Crystal, Space group, Theory, Effective hole mass [m0]
YBiSc2S6, Cmc21, ML-DFT (r2SCAN), 0.96
Ca1 Pb4 S7 Se6, "Pa-3, No. 205", ML-r2SCAN+rVV10, 0.85
Nb1 S4 Tl3, "I-43m, No. 217", ML-r2SCAN+rVV10, 1.06
S4 Se1 Tl2, "C2/m, No. 12", ML-r2SCAN+rVV10, 0.54
B3 N1 O3, "Pmc21, No. 26", ML-DFT (r2SCAN), 1.67
Ag2 Co2 Ge1 O6, "C2/m, No. 12", ML-r2SCAN+rVV10, 2.67
TlPb(CO3)(OH), "P1, No. 1", ML-r2SCAN+rVV10, 1.87
Li12Po2Au3I17, R3m, ML-r2SCAN+rVV10, 0.98